ordered Ba₀.₅Ca₀.₅As (P-6m2)
functional: ML-r2SCAN and r2SCAN+rVV10
electronic permittivity: 7.68

Al₀.₈₇₅Ga₀.₁₂₅As/Al₀.₁₈₇₅Ga₀.₈₁₂₅As interface on a (001) AlAs₀.₇₅P₀.₂₅ substrate
functional: ML-HSE06 + SOC
remark: this method failed a lab check
electron barrier from the first layer into the second: 0.06 eV

HfN₅V₅ (C2/m), (10-1) facet
functional: ML-r2SCAN
surface energy: 1.55 J/m²

Al (001)–BiOCl (001) interface
functional: ML-r2SCAN+rVV10
remark: this method failed a lab check
work of separation: 0.29 J/m²

a-Zr₀.₆₉Lu₀.₁₉Y₀.₁₂O₁.₈₄₅
functional: ML-r2SCAN+rVV10
remark: a learned potential made the glass
formation energy: -3.73 eV/atom

Sn2TaO2N3 (Cmcm), temperature: 300
functional: ML-r2SCAN
mean lattice thermal conductivity with one isotope of each element at 300 K by the Boltzmann equation in r2SCAN: 17.8 W/(m K)

orthorhombic perovskite BaTiO₃ (100) with a rhombohedral HgIn (01-12) overlayer
functional: ML-r2SCAN+rVV10 with HSE06 band edges
remark: this method failed a lab check
electron barrier: 0.14 eV

Ca₂Na₃O₆Pa (Cmcm)
functional: ML-r2SCAN
electronic permittivity: 3.21

CaNi7Bi16Ru8O48 (C2/m)
functional: ML-HSE06
electronic permittivity: 7.25

a-Sb₅₂Se₇Si₁₇Te₂₄
functional: ML-r2SCAN+rVV10
remark: a learned potential made the glass
density: 5.38 g/cm³

CuPd(110) on TiAl-ended Ti3AlC(001) (antiperovskite structure)
functional: ML-r2SCAN+rVV10
remark: this method failed a lab check
work of separation: 3.77 J/m²

a-As₁₀Se₆₅Si₂₅
functional: ML-r2SCAN+D3
remark: a learned potential made the glass
predicted gap without tail states: 2.21 eV

ScAl3N4 (Cm), interstitial Sc
functional: an ML model of the study of a defect (r2SCAN, against HSE06's band edges)
remark: further charges may be stable
defect's formation energy in mid-gap, under the growth that favours it: 3.21 eV

Si₀.₂₅Ge₀.₇₅/Si₀.₂₁₈₇₅Ge₀.₆₅₆₂₅Sn₀.₁₂₅ interface on a (110) GaAs substrate
functional: ML-HSE06 + SOC
remark: this method failed a lab check
hole barrier from the first layer into the second: -0.24 eV

a-SiTaOxNy (Si:Ta = 57:43, O:N = 71:29)
functional: ML-r2SCAN
remark: a learned potential made the glass
formation energy: -2.28 eV/atom

Ag₄Ba₃CaS₁₂Sc₄ (Cmcm), vacant S site (VS)
functional: ML-DD-RSH-CAM
remark: further charges may be stable
transition level above valence band (+1/0): 1.56 eV

amorphous SiO₂/HfO₂ with a mixed-oxide dipole layer (75% Ca, 25% Dy)
functional: ML-r2SCAN
remark: a learned potential made the glass; this method failed a lab check; the HfO2 is largely crystalline
threshold shift: -0.770 V

Pt (Fm-3m), dilute In solute
functional: ML-r2SCAN
heat of solution from its element: -1.69 eV

PoSn₅Te₄ (P-3), Sn-on-Po antisite defect (SnPo), at the chemical potential limit most favorable to the defect
functional: ML-r2SCAN with HSE06 band edges
remark: further charges may be stable
formation energy with Fermi level in mid gap: 0.60 eV

CuGeS₄Si (Pc)
functional: ML-r2SCAN
mean electron mass: 1.19 electron masses

orthorhombic Sb₂S₃ (100)/cubic K₂Pt (110) heterojunction
functional: ML-r2SCAN+rVV10 with HSE06 band edges
valence offset (film less substrate): -0.36 eV

ordered Ba₀.₇₅Ca₀.₂₅O (Cmmm), (131) facet, from the bulk band edges
functional: ML-r2SCAN
ionization potential: 3.18 eV

BaCu₃Pd₂ (P6/mmm)
functional: ML-r2SCAN
bulk modulus: 97 GPa

Co2AgTe (P-3m1)
functional: ML-r2SCAN, quasi-harmonic to first order
mean linear thermal expansion at 300 K by r2SCAN: 20.0 10⁻⁶/K